These calculated values have been blurred a little, so none is exact.

Within approximate DFT-r2SCAN, the lowest calculated energy vs. the NN pair (charge 0, separation 4.71 Å) for a substitutional indium dopant paired with a substitutional nitrogen dopant in germanium (Ge) comes to 0.97 eV.
The approximate DFT-r2SCAN value of the lowest calculated energy vs. the NN pair (charge 0, separation 3.73 Å) for fluorine replacing oxygen paired with lutetium replacing hafnium in m-hafnium oxide is 0.27 eV.
With exchange and correlation described by approximate DFT-r2SCAN, the lowest calculated energy vs. the NN pair (charge -1, separation 4.71 Å) for a boron-vacancy complex in germanium (Ge) is 0.0 eV.
Modelling calcium replacing lanthanum paired with calcium replacing lanthanum in rhombohedral lanthanum aluminate with approximate DFT-r2SCAN, one finds that the lowest calculated energy vs. the NN pair (charge -2, separation 5.37 Å) is -0.34 eV.
Entry for Al on Ge's site next to a vacancy of O in rutile GeO2 (P42/mnm): approximate DFT-r2SCAN lowest calculated energy vs. the NN pair (charge +1, separation 3.93 Å) = 0.4 eV.
The value we adopt for the approximate DFT-r2SCAN lowest calculated energy vs. the NN pair (charge -4, separation 4.05 Å) of carbon replacing oxygen paired with magnesium replacing zirconium in monoclinic zirconia is -0.52 eV.
Density functional theory with approximate DFT-r2SCAN puts the lowest calculated energy vs. the NN pair (charge +2, separation 4.6 Å) for phosphorus replacing germanium paired with phosphorus replacing silicon in zinc-blende SiGe (F-43m, ordered alloy) (remark: P_Ge–P_Si(+2) can rearrange into a lower defect; P_Ge–P_Si can rearrange into a lower defect) at about -0.58 eV.
The short answer is that the approximate DFT-r2SCAN lowest calculated energy vs. the NN pair (charge +2, separation 4.51 Å) for lanthanum replacing calcium paired with a vacant fluorine site in α-calcium fluoride (remark: La_Ca–v_F(+2) is lower with its parts further apart) is about -0.29 eV.
The lowest calculated energy vs. the NN pair (charge +3, separation 5.13 Å) obtained with approximate DFT-r2SCAN for gallium replacing indium paired with tungsten replacing indium in bixbyite indium oxide (Ia-3) is 0.46 eV.
The lowest calculated energy vs. the NN pair (charge 0, separation 5.51 Å) that approximate DFT-r2SCAN assigns to hafnium replacing lanthanum paired with strontium replacing lanthanum in A-lanthanum oxide is about -0.17 eV.
